NiFeTiSi (F-43m, #216) / ML-r2SCAN meta-GGA / R(633 nm) 47.3 %
CuGa3Li5Cs6Sb7 (P-1, #2) / ML-r²SCAN+rVV10 / splitting of the top two valence bands 0.063 eV
Rh2MgGeSb (P4/nmm, #129) / ML-r2SCAN meta-GGA / Pugh's ductility index (B/G) 4.01
Ce4N3 (I4/mmm) / ML-r2SCAN meta-GGA / lowest plasmon excitation energy 12.5 eV